Rough figures, taken from calculations and perturbed at random

3C-carborundum, B_Si–Hᵢ by approximate HSE06 → binding energy (positive if they attract) (between neutral defects) 3.79 eV
beta-trisilicon tetranitride, Mg_Si–V_N by approximate HSE06 → binding energy (positive if they attract) (Mg_Si(0) + v_N(+1) → Mg_Si–v_N(+1)) 3.97 eV